Surrogate-model predictions

When a film of monoclinic InTaO4(110) on orthorhombic MgSiN2(010) is calculated with ML-r2SCAN+rVV10, the work of separation W_sep is 2.29 J/m^2.
We ran ML-r2SCAN+rVV10 on P42/mnm Ti2N(210) on P21/m ZrS3(001) (remark: this method failed a lab check: work of separation) and found that its work of separation W_sep is 3.14 J/m^2.
When a film of cubic Nb3Ge(111) on ε-GaSe(0001) is calculated with ML-r2SCAN+rVV10 (remark: this method failed a lab check: work of separation), the work of separation W_sep is 1.4 J/m^2.
When a film of B2 YAg(110) on antifluorite Na2Te(110) is calculated with ML-r2SCAN+rVV10 (remark: this method failed a lab check: work of separation), the work of separation W_sep is 1.08 J/m^2.
We ran ML-r2SCAN+rVV10 on a film of β-FeSi2(010) on rhombohedral CuAlO2(01-12) and found that its work of separation W_sep is 1.01 J/m^2.
When a film of tetragonal TiAl(001) on orthorhombic LaInO3(110) is calculated with ML-r2SCAN+rVV10 (remark: this method failed a lab check: work of separation), the work of separation W_sep is 3.45 J/m^2.
We ran ML-r2SCAN+rVV10 on Fm-3m Pd(111) on P21/m Y2S3(10-1) (remark: this method failed a lab check: work of separation) and found that its work of separation W_sep is 1.27 J/m^2.
We ran ML-r2SCAN+rVV10 on a film of rhombohedral CaCO3(0001) on orthorhombic ScAlO3(110) and found that its work of separation W_sep is 1.67 J/m^2.
We ran ML-r2SCAN+rVV10 on Zr(0001)/TiN(110) (remark: this method has passed no lab check, and failed one on pairs that react) and found that its work of separation W_sep is 4.22 J/m^2.
We ran ML-r2SCAN+rVV10 on Fm-3m HoS(100) on I-4 Cu2ZnSnS4(100) (remark: this method failed a lab check: work of separation) and found that its work of separation W_sep is 1.27 J/m^2.
When Fe(110)/baddeleyite-structured HfO2(001) is calculated with ML-r2SCAN+rVV10 (remark: this method failed a lab check: a work of adhesion's change between two substrates), the work of separation W_sep is 1.84 J/m^2.
When a film of L10 MnPt(001) on hexagonal YB2(11-20) is calculated with ML-r2SCAN+rVV10, the work of separation W_sep is 3.17 J/m^2.